Machine-learning estimates for possibly hypothetical materials (not first-principles results)

ML-r2SCAN meta-GGA run on amorphous Si48Sr40Mg12 oxide (remark: a learned potential made the glass) finished: energy of formation = -3.12 eV atom⁻¹
an ML model of a dielectric-dependent hybrid + spin-orbit coupling run on junction between β-Al0.25In0.5Ga1.25O3 and β-AlGaO3 on a (010) β-Ga2O3 substrate (remark: this method failed a lab check) finished: Ec(β-AlGaO3) - Ec(β-Al0.25In0.5Ga1.25O3) = 1.40 eV